These calculated values have been blurred a little, so none is exact

Q: What does approximate HSE06 hybrid DFT give for a Ni interstitial paired with a substitutional Sn atom in Si?
A: The binding energy (positive if they attract) (Sn_Si(0) + Ni_i(0) + h⁺ → Sn_Si–Ni_i(+1)) is 0.03 eV.